Formula  Space group  Theory  Magnetic moment [μB/atom]
tetragonal O5Sr3Ti  #123  ML-r2SCAN+U  0.000